ML-r2SCAN gives BaAg3Si (space group P4/nmm) an abs. cross section per particle volume (small sphere in water, 700–1350 nm) of 6.76 μm²/μm³. ML-r2SCAN predicts that Y3P2Cu (space group P4/mmm) has an abs. cross section per particle volume (small sphere in water, 700–1350 nm) of 10.5 μm²/μm³. ML-r2SCAN gives Ba6MgAu2 (space group Immm) an abs. cross section per particle volume (small sphere in water, 700–1350 nm) of 7.56 μm²/μm³. ML-r2SCAN gives YbPd (space group Pm-3m) an abs. cross section per particle volume (small sphere in water, 700–1350 nm) of 4.78 μm²/μm³. ML-r2SCAN gives Ba3Zn2Ga2Sn4 (space group P-3m1) an abs. cross section per particle volume (small sphere in water, 700–1350 nm) of 3.96 μm²/μm³. ML-r2SCAN predicts that SmCo2In (space group Pmma) has an abs. cross section per particle volume (small sphere in water, 700–1350 nm) of 5.13 μm²/μm³. ML-r2SCAN gives NbMoPt (space group P4/nmm) an abs. cross section per particle volume (small sphere in water, 700–1350 nm) of 3.12 μm²/μm³. ML-r2SCAN gives TmPdGa2 (space group P3m1) an abs. cross section per particle volume (small sphere in water, 700–1350 nm) of 5.55 μm²/μm³. ML-r2SCAN predicts that YCuFe4 (space group Pmma) has an abs. cross section per particle volume (small sphere in water, 700–1350 nm) of 4.94 μm²/μm³. ML-r2SCAN gives La2AgGa3 (space group Cm) an abs. cross section per particle volume (small sphere in water, 700–1350 nm) of 4.39 μm²/μm³. ML-r2SCAN predicts that Ca2Zn4InGe3 (space group P-4m2) has an abs. cross section per particle volume (small sphere in water, 700–1350 nm) of 5.94 μm²/μm³. ML-r2SCAN gives Sc2Ag2Al15 (space group R-3m) an abs. cross section per particle volume (small sphere in water, 700–1350 nm) of 2.12 μm²/μm³. ML-r²SCAN+rVV10 predicts that LaPt3Bi3 (space group P63/m) has an abs. cross section per particle volume (small sphere in water, 700–1350 nm) of 5.63 μm²/μm³. ML-r2SCAN predicts that Sr2NiPt3Nb4 (space group P-4m2) has an abs. cross section per particle volume (small sphere in water, 700–1350 nm) of 5.67 μm²/μm³. ML-r2SCAN predicts that Ti3TaZn2C2 (space group P3m1) has an abs. cross section per particle volume (small sphere in water, 700–1350 nm) of 6.57 μm²/μm³. ML-r2SCAN gives BaPtIn2Sn (space group Imm2) an abs. cross section per particle volume (small sphere in water, 700–1350 nm) of 5.81 μm²/μm³. ML-r2SCAN gives CaMg3Ga4Cu2Si6 (space group P4/mbm) an abs. cross section per particle volume (small sphere in water, 700–1350 nm) of 3.96 μm²/μm³. ML-r2SCAN predicts that Ti2PtAuIn4 (space group I4/mmm) has an abs. cross section per particle volume (small sphere in water, 700–1350 nm) of 4.53 μm²/μm³. ML-r2SCAN gives MnZn3 (space group P63/mmc) an abs. cross section per particle volume (small sphere in water, 700–1350 nm) of 5.26 μm²/μm³. ML-r2SCAN predicts that CaNi12B6 (space group R-3m) has an abs. cross section per particle volume (small sphere in water, 700–1350 nm) of 5.13 μm²/μm³. ML-r²SCAN+rVV10 predicts that Sr2Ni3Ag4Sb16Au3 (space group Pmmm) has an abs. cross section per particle volume (small sphere in water, 700–1350 nm) of 3.97 μm²/μm³. ML-r2SCAN predicts that Zr3Sc3CoO2 (space group Pm-3m) has an abs. cross section per particle volume (small sphere in water, 700–1350 nm) of 5.60 μm²/μm³. ML-r2SCAN gives Y4AsGe2Te (space group P2/m) an abs. cross section per particle volume (small sphere in water, 700–1350 nm) of 9.8 μm²/μm³. ML-r2SCAN predicts that HfSnAuZn (space group F-43m) has an abs. cross section per particle volume (small sphere in water, 700–1350 nm) of 5.05 μm²/μm³. ML-r2SCAN predicts that AgNi3Zr8 (space group C2/m) has an abs. cross section per particle volume (small sphere in water, 700–1350 nm) of 4.14 μm²/μm³. ML-r2SCAN predicts that ZrEu2H4 (space group Fd-3m) has an abs. cross section per particle volume (small sphere in water, 700–1350 nm) of 10.2 μm²/μm³. ML-r2SCAN gives BaZn4S3 (space group P4/mmm) an abs. cross section per particle volume (small sphere in water, 700–1350 nm) of 5.12 μm²/μm³. ML-r2SCAN gives Sr2BiIrO6 (space group Fm-3m) an abs. cross section per particle volume (small sphere in water, 700–1350 nm) of 5.44 μm²/μm³. ML-r2SCAN predicts that ThCr4C4 (space group I4/m) has an abs. cross section per particle volume (small sphere in water, 700–1350 nm) of 4.60 μm²/μm³. ML-r2SCAN gives Y3Al7Cu2Pt2 (space group P4/m) an abs. cross section per particle volume (small sphere in water, 700–1350 nm) of 5.47 μm²/μm³. ML-r2SCAN predicts that SrCoInSi2 (space group I-4m2) has an abs. cross section per particle volume (small sphere in water, 700–1350 nm) of 5.37 μm²/μm³. ML-r2SCAN predicts that Ti2Mn4VCo8Pt3 (space group Pnma) has an abs. cross section per particle volume (small sphere in water, 700–1350 nm) of 3.58 μm²/μm³.